Surrogate-model predictions.

S<sub>5</sub>SiY<sub>2</sub> [P2<sub>1</sub>/c] was studied in ML-r²SCAN, where its predicted volume deformation potential of the minimum direct band gap equals 1.08 eV.
Within ML-r²SCAN, In<sub>2</sub>Mg<sub>2</sub>PdRh [P-4m2] is found to have a hyperbolic bandwidth of 0.000 eV.